Learned estimates of DFT results for real and hypothetical materials (not calculations):

copper germanium sulfide (Cu2GeS3) in #36 by ML-DFT-r2SCAN -> shear modulus 36.9 GPa
crystalline SnWN2 on amorphous SiO2 by ML-DFT-r2SCAN (remark: a learned potential made the glass; this method failed a lab check) -> WF_eff 4.17 eV
Bi2OS2 in #129, Bi-site Si by an ML model of the study of a defect (r2SCAN+rVV10, against HSE06's band edges) (remark: further charges may be stable) -> formation energy of the defect with the Fermi level at mid-gap, under growth conditions that favour it 2.28 eV
Mg6Zn5Hg4As10 in #2 by ML-r2SCAN+rVV10 -> electron effective mass m* 0.105 m0